Q: What does ML-r²SCAN give for ScFeCo in Imma?
A: The estimated band gap is 0.0 eV.

Q: What does ML-r2SCAN+rVV10 give for melt-quenched amorphous Sb-Te-As (33 at.% Te and 27 at.% As, balance Sb) (remark: a learned potential made the glass)?
A: The formation energy is 0.1 eV/atom.